Surrogate-model predictions

LuPd (100) [Pm-3m]/ZrO<sub>2</sub> (100) [Pca2<sub>1</sub>]; estimated r2SCAN+rVV10 (remark: this method failed a lab check: work of separation); W<sub>sep</sub> 2.2 J m⁻²
CoSi (111) [P2<sub>1</sub>3]/Ca (111) [Fm-3m]; estimated r2SCAN+rVV10; W<sub>sep</sub> 2.6 J m⁻²
Mo<sub>2</sub>GaC (10-10) [P6<sub>3</sub>/mmc]/Y<sub>2</sub>C (0001) [R-3m]; estimated r2SCAN+rVV10; W<sub>sep</sub> 2.2 J m⁻²
Ta<sub>2</sub>C (0001) [P-3m1]/CaAgAs (10-10) [P-62m]; estimated r2SCAN+rVV10 (remark: this method failed a lab check: work of separation); W<sub>sep</sub> 3.1 J m⁻²
Mo<sub>5</sub>Si<sub>3</sub> (101) [I4/mcm]/MoO<sub>2</sub> (010) [P2<sub>1</sub>/c]; estimated r2SCAN+rVV10; W<sub>sep</sub> 2.4 J m⁻²
LaB<sub>6</sub> (111) [Pm-3m]/Ti<sub>3</sub>Ge (101) [I-4]; estimated r2SCAN+rVV10; W<sub>sep</sub> 2.9 J m⁻²
Ti<sub>5</sub>Si<sub>3</sub> (10-10) [P6<sub>3</sub>/mcm]/AgYTe<sub>2</sub> (001) [P-42<sub>1</sub>m]; estimated r2SCAN+rVV10 (remark: this method failed a lab check: work of separation); W<sub>sep</sub> 1.7 J m⁻²
TiRu (110) [Pm-3m]/Y<sub>5</sub>Ge<sub>3</sub> (0001) [P6<sub>3</sub>/mcm]; estimated r2SCAN+rVV10; W<sub>sep</sub> 3 J m⁻²
CuGaS<sub>2</sub> (110) [I-42d]/Sr<sub>3</sub>BiN (110) [Pm-3m]; estimated r2SCAN+rVV10; W<sub>sep</sub> 1.3 J m⁻²
Mo<sub>3</sub>Ga (100) [Pm-3n]/HfH<sub>2</sub> (112) [I4/mmm]; estimated r2SCAN+rVV10; W<sub>sep</sub> 4.2 J m⁻²
Cmcm ZrSi2(010) on R-3m KLaO2(10-14); estimated r2SCAN+rVV10 (remark: this method failed a lab check: work of separation); W<sub>sep</sub> 2.1 J m⁻²
YGe (010) [Cmcm]/MoGe<sub>2</sub> (001) [Pnma]; estimated r2SCAN+rVV10; W<sub>sep</sub> 2.8 J m⁻²
Ag (110) [Fm-3m]/BaF<sub>2</sub> (111) [Fm-3m]; estimated r2SCAN+rVV10 (remark: this method failed a lab check: work of separation); W<sub>sep</sub> 0.4 J m⁻²
P4/mmm FePt(101) on F-43m GaN(110); estimated r2SCAN+rVV10 (remark: this method failed a lab check: work of separation); W<sub>sep</sub> 2.3 J m⁻²
Ce(001) on Pd2Si(10−11) (Fe2P structure); estimated r2SCAN+rVV10 (remark: this method has passed no lab check, and failed one on pairs that react); W<sub>sep</sub> 3.1 J m⁻²
CoSi (111) [P2<sub>1</sub>3]/K<sub>2</sub>S (111) [Fm-3m]; estimated r2SCAN+rVV10 (remark: this method failed a lab check: work of separation); W<sub>sep</sub> 0.6 J m⁻²